Estimated by a model fitted to DFT

Calculations on the +1 state of the Cl_O-V_O pair in La2O3 (hexagonal) with estimated HSE06 yield a rate-limiting migration barrier of 2.75 eV.
Calculations on a complex of a missing O atom and a Li interstitial in bromellite (BeO) with ML-HSE06 yield an energy lowering upon pairing, v_O(0) + Li_i(+1) → v_O–Li_i(+1) of 1.08 eV.
Calculations on an As_Hf substitution next to lanthanum substituting for hafnium in zircon-type HfSiO4 with estimated HSE06 yield a defect-pair binding energy for As_Hf(-1) + La_Hf(-1) → As_Hf–La_Hf(-2) of -0.02 eV.
Calculations on the Ge_In-Li_In pair in c-In2O3 with surrogate HSE06 (remark: shallow levels aren't counted) yield a thermodynamic charge transition level (+1/0) from the valence band of 0.79 eV.
With ML-estimated HSE06, we obtain for Si occupying one Ge site adjacent to substitutional Sn on the Ge site in Ge-I a binding energy (positive if they attract) (Si_Ge(0) + Sn_Ge(0) → Si_Ge–Sn_Ge(0)) of 0.01 eV.
Calculations on a complex of a F interstitial and an extra, interstitial Ga atom in hexagonal GaN with estimated HSE06 yield a neutral-state association energy of 3.63 eV.
Calculations on Si on the Ga site paired with a Ga vacancy [-2] in zinc-blende GaP with ML-r2SCAN yield an activation energy for migration of 2.55 eV.
Calculations on the V_O defect as a nearest neighbour of one K atom in place of a host Hf atom in HfO2 [Pca21] with surrogate HSE06 (remark: shallow levels aren't counted) yield a +2/+1 thermodynamic level (from VBM) of 0.7 eV.
With ML-HSE06, we obtain for substitutional Fe on the Al site with a vacant La site as its nearest neighbour in rhombohedral LaAlO3 [R-3c] a binding energy (positive if they attract) (Fermi level at the valence band's top) of 0.03 eV.
Calculations on the 0 state of interstitial P in Si2N2O [Cmc21] (orthorhombic) with ML-r2SCAN yield a migration barrier of 1.03 eV.
Calculations on a complex of the O vacancy and an extra, interstitial Cr atom in α-quartz SiO2 [P3221] with surrogate HSE06 yield a binding energy of the complex formed via v_O(0) + Cr_i(0) → v_O–Cr_i(0) of 1.19 eV.
With ML-predicted r2SCAN, we obtain for Br_O–V_O pair with charge -1 in MgO [Fm-3m] (rock-salt) a rate-limiting migration barrier of 4.84 eV.
Calculations on F_O with a neighbouring V_O with charge +1 in bixbyite Sc2O3 with ML-predicted HSE06 yield a migration barrier of 2.35 eV.
Calculations on Sb substituting for Sn beside Ca substituting for Sn in rutile SnO2 [P42/mnm] with ML-predicted HSE06 yield a defect-pair binding energy for Ca_Sn(0) + Sb_Sn(+1) → Ca_Sn–Sb_Sn(+1) of 0.34 eV.
With ML-estimated HSE06, we obtain for a Mo_Zn substitution paired with Si on the O site in wurtzite ZnO [P63mc] a binding energy (attraction positive) for Mo_Zn(+2) + Si_O(0) → Mo_Zn–Si_O(+2) of 0.85 eV.
Calculations on Ge on the B sublattice and substitutional In on the B site side by side in cubic BN with estimated HSE06 (remark: shallow levels aren't counted) yield a location of ε(+1/-1) above the valence band edge of 5.17 eV.
With surrogate HSE06, we obtain for the first-neighbour pair formed by substitutional Ag on the Ge site and a vacant Ge site in SiGe, ordered as zinc blende (the real alloy is random) a binding energy (positive if they attract) (Fermi level at the valence band's top) of 1.52 eV.
With ML-predicted HSE06, we obtain for substitutional Ge on the Si site next to Ge substituting for C in 4H-SiC a binding energy with the Fermi level at mid-gap of -0.1 eV.
With surrogate HSE06, we obtain for In on Ga's site next to interstitial Li in monoclinic Ga2O3 an association energy for In_Ga(0) + Li_i(+1) → In_Ga–Li_i(+1) of 0.03 eV.
With surrogate HSE06, we obtain for F at a site normally held by O in the first coordination shell of the Ba_Ge substitutional defect in rutile GeO2 [P42/mnm] (remark: shallow levels aren't counted) a +2/+1 charge-state transition energy above the VBM of 0.27 eV.
With surrogate HSE06, we obtain for the P_Zr-K_i complex in Hf0.5Zr0.5O2 in hafnia's polar orthorhombic form, with Hf and Zr in alternate (001) planes a binding energy (Fermi level at the conduction band's bottom) of 0.93 eV.
With estimated r2SCAN, we obtain for Ni migration by the interstitial mechanism in SrTiO3 [I4/mcm] (tetragonal, charge +3) a migration barrier of 2.01 eV.
Calculations on the nearest-neighbour pair of a single Be atom replacing Zr and Re occupying one Zr site in monoclinic ZrO2 with ML-predicted HSE06 yield a binding energy (positive if they attract) (Be_Zr(-2) + Re_Zr(0) → Be_Zr–Re_Zr(-2)) of 0.22 eV.
With estimated HSE06, we obtain for Cl on N's site next to Li on Al's site in wurtzite AlN [P63mc] a binding energy (positive if they attract) (Fermi level at mid-gap) of 3.23 eV.